# Learned estimates of DFT results for known or invented materials (not calculations)

Calculations on Fe₈₅Co₆B₉ metallic glass (at.%) with ML-r2SCAN (remark: a learned potential made the glass) yield a mass density of 7.6 g/cc. With ML-HSE06, we obtain for the (01-15) surface of BaMg(CO3)2 (R-3m) (from the bulk band edges) an IP of 7.1 eV. With ML-r2SCAN+rVV10, we obtain for a film of orthorhombic AgCuS(100) on wurtzite-kesterite Ag₂ZnSiS₄(010) (remark: this method failed a lab check) an ideal work of separation of 0.6 J/m2. With ML-r2SCAN+rVV10, we obtain for bilayer ZrTiSe4 (remark: this method failed a lab check) a W_sep of 0.31 J/m2. Calculations on a WSi₂/GaP(001) stack with ML-r2SCAN yield an interface energy of 1.9 J/m2. Calculations on a-In₂O₃–Nb₂O₅ (86 mol% In₂O₃, 14 mol% Nb₂O₅) with ML-r2SCAN (remark: a learned potential made the glass) yield a zero-frequency dielectric constant of 18. Calculations on monoclinic ZnV₂O₆(101̄) deposited on rhombohedral Al₂O₃(0001) with ML-r2SCAN+rVV10 with HSE06 band edges yield a valence-band edge of ZnV₂O₆ above that of Al₂O₃ of -0.8 eV. Calculations on the ZnCdSe (31.25% Zn)–In₀.₅Ga₀.₅As₀.₂₅P₀.₇₅ heterointerface (substrate: GaAs(001)) with ML-HSE06 with spin–orbit coupling (remark: this method failed a lab check) yield a conduction-band edge of In₀.₅Ga₀.₅As₀.₂₅P₀.₇₅ above that of Zn₀.₃₁₂₅Cd₀.₆₈₇₅Se of 0.5 eV. With ML-r2SCAN+rVV10, we obtain for Cu(111) bonded to La₂O₃(0001) (remark: this method failed a lab check) an ideal work of separation of 0.9 J/m2. With ML-r2SCAN with HSE06 band edges, we obtain for a native oxygen interstitial in LiNbO3-type NiTiO₃ (remark: further charges may be stable) a (+/0) donor level above the valence band of 1.0 eV. With ML-r2SCAN, we obtain for a ZrNi/InAlAs₂(110) stack an interface energy of 0.0 J/m2. With an ML model of a learned potential, we obtain for a-Mg₀.₇Si₀.₃O₁.₁₉N₀.₀₈ a mass density of 2.8 g/cc. Calculations on a (010)-oriented LiGaSeS surface (Cc) (from the bulk band edges) with ML-HSE06 yield an IP of 6.7 eV. With ML-r2SCAN, we obtain for MgPtSc₂O₆ (R3̄) an estimated Eg of 2.7 eV. Calculations on GaAs0.625Sb0.375/Cd0.0625Mg0.9375Se on InP(001) with ML-HSE06 with spin–orbit coupling (remark: this method failed a lab check) yield a valence-band edge of GaAs₀.₆₂₅Sb₀.₃₇₅ above that of Cd₀.₀₆₂₅Mg₀.₉₃₇₅Se of 2.1 eV. Calculations on a (302̄)-oriented Sn₄Al surface (Pm) with ML-r2SCAN yield a surface formation energy of 0.6 J/m2.